Approximate values from a learned model for materials that may not exist (not simulated directly).

ML-r2SCAN run on Y3PaGe2Te9 (Pbca), temp. 300 K finished: isotope-pure lattice thermal conductivity (LTC) = 0.71 W m-1 K-1